Estimated by a model fitted to DFT

* HfZrO4 [Pc], W_Hf-V_Hf complex, an ordered alloy: estimated HSE06 (remark: shallow levels aren't counted) -7/-8 thermodynamic level (from VBM) 5.53 eV
* rutile TiO2, carbon in place of one oxygen atom paired with a vacancy on the oxygen site: ML-predicted HSE06 (remark: shallow levels aren't counted) depth of the +6/+2 level below the CBM 0.84 eV
* ZnO [P63mc], In migration by the interstitial mechanism, wurtzite, charge +3: estimated HSE06 energy barrier for diffusion (excluding formation) 1.04 eV
* monoclinic ZrO2 [P21/c], first-neighbour pair formed by Ba substituting for Zr and C on the O sublattice: surrogate HSE06 binding energy of the complex formed via Ba_Zr(-2) + C_O(+1) → Ba_Zr–C_O(-1) 1.56 eV
* 4H-SiC [P63mc], Be on C's site next to Ta on C's site: ML-HSE06 binding energy for Be_C(-2) + Ta_C(+1) → Be_C–Ta_C(-1) 1.32 eV
* 2H-WSe2 [P63/mmc], Ti at a site normally held by W and one Sc atom in place of a host W atom on neighbouring sites: estimated HSE06 binding energy (positive if they attract) (Fermi level at the conduction band's bottom) -1.51 eV
* wurtzite AlN, Al monovacancy in the first coordination shell of a vacancy left by a missing Al atom: surrogate HSE06 (remark: shallow levels aren't counted) 0/-1 level relative to the VBM 2.09 eV
* InGaZnO4 [P2/m], Sc on the In sublattice and a single Zn vacancy side by side, an ordered alloy: ML-predicted HSE06 binding energy at E_F = the conduction band's bottom 0.05 eV
* zinc-blende GaAs, substitutional Y on the Ga site paired with an extra Na atom between lattice sites at nearest-neighbour distance: ML-predicted HSE06 neutral binding energy 0.11 eV
* Al2O3 [C2/m], Cu_int in the 0 charge state, θ-phase: ML-HSE06 migration barrier 0.1 eV
* rhombohedral LaAlO3, first-neighbour pair formed by Re at a site normally held by Al and the Sn_La substitutional defect: ML-HSE06 binding energy (positive if they attract) (Re_Al(+3) + Sn_La(+1) → Re_Al–Sn_La(+4)) -0.11 eV
* alpha-quartz SiO2 [P3221], Fe on Si's site next to interstitial Na: ML-predicted HSE06 Fermi-level-dependent binding energy at the conduction band's bottom 0.2 eV
* alpha-quartz GeO2, Be_Ge-Hf_Ge complex: estimated HSE06 (remark: shallow levels aren't counted) -1/-2 level relative to the VBM 3.05 eV
* Si-I, nearest-neighbor pair of interstitial cobalt and a vacancy on the silicon site: ML-predicted HSE06 (remark: shallow levels aren't counted) transition level above valence band (+1/0) 0.13 eV
* bixbyite In2O3, nearest-neighbour configuration of Ge on the In sublattice and Ta on the In sublattice: ML-predicted HSE06 Fermi-level-dependent binding energy at mid-gap -0.49 eV
* bulk hexagonal BN, one Sr atom in place of a host B atom immediately neighbouring the F-on-N substitution: ML-estimated HSE06 binding energy at E_F = the valence band's top 2.01 eV
* polar orthorhombic HfO2, Sr-on-Hf substitution and the F_i defect side by side: ML-predicted HSE06 (remark: shallow levels aren't counted) 0/-1 ionization level above the VBM 0.93 eV
* litharge-type SnO, F occupying one O site adjacent to one P atom in place of a host Sn atom: ML-estimated HSE06 binding energy, neutral complex from neutral partners 0.74 eV
* La2O3, +2 state of the interstitial Ta atom, hexagonal: ML-estimated r2SCAN activation energy for migration 1.68 eV
* ZnSe, Co in interstitial configuration in the -1 charge state, zinc-blende: surrogate r2SCAN migration energy 0.62 eV
* hafnon, HfSiO4, In substituting for Hf paired with a Sr_Si substitution: ML-HSE06 binding energy (positive if they attract) (Fermi level at the valence band's top) 0.56 eV
* GaN, mobile interstitial W in the +4 charge state, wurtzite: ML-predicted r2SCAN rate-limiting migration barrier 1.48 eV
* monoclinic Ga2O3, N at a site normally held by O and one Mo atom in place of a host Ga atom on neighbouring sites: ML-predicted HSE06 charge-conserving binding energy for Mo_Ga(0) + N_O(-1) → Mo_Ga–N_O(-1) 0.08 eV
* zinc-blende GaSb, nearest-neighbor pair of tellurium substituting for antimony and substitutional hafnium on the gallium sublattice: surrogate HSE06 binding energy (positive if they attract) (between neutral defects) 0.19 eV
* cubic AlAs, Mg_Al-P_Al complex: ML-predicted HSE06 binding energy (attraction positive) for Mg_Al(-1) + P_Al(0) → Mg_Al–P_Al(-1) 0.2 eV
* wurtzite BeO, 0 state of Te(O) diffusing via V(O): ML-r2SCAN kinetic barrier to long-range diffusion 5.13 eV
* cubic InP [F-43m], Ga atom occupying a P site next to S substituting for P: ML-HSE06 (remark: shallow levels aren't counted) E_C − ε(+1/0) 0.76 eV
* diamond-cubic Ge [Fd-3m], F on Ge's site next to Sn on Ge's site: estimated HSE06 binding energy evaluated at the conduction band's bottom 0.74 eV
* 2H-WS2 [P63/mmc], Sn_W-Ti_W complex: surrogate HSE06 binding energy associated with Sn_W(-1) + Ti_W(-1) → Sn_W–Ti_W(-2) -0.15 eV
* cuprite Cu2O, Ga_O substitutional defect in the first coordination shell of a single Cu vacancy: estimated HSE06 energy released by the reaction Ga_O(+1) + v_Cu(-1) → Ga_O–v_Cu(0) 2.32 eV
* orthorhombic Si2N2O, Mg occupying one Si site and interstitial O on neighbouring sites: ML-estimated HSE06 reaction energy gain for Mg_Si(-2) + O_i(-2) → Mg_Si–O_i(-4) -1.68 eV
* ZnTe, S(Te) diffusing via V(Te) with charge 0, zinc-blende: ML-estimated r2SCAN rate-limiting migration barrier 1.95 eV